Surrogate-model predictions.

crystal & space group & system & functional & remark & result \\
\hline
amorphous Si68Ga25K7 oxide & - & - & ML-r²SCAN+rVV10 & a learned potential made the glass & mass per unit volume 2.68 g cm⁻³ \\
Al$_6$Ge$_5$ & R-3c & Ga on the Ge site, in the growth that favours it most & ML-r²SCAN with HSE06 band edges & further charges may be stable & defect formation energy with E$_F$ halfway between the VBM and CBM 0.23 eV \\
ML BiOI in contact with W (100) & - & - & ML-r²SCAN+rVV10 & - & rigid work of separation 1.19 J/m² \\
zinc silicate & I-42m & - & ML-r2SCAN & without LO-TO splitting & ω$_{max}$(Γ) 909 1/cm \\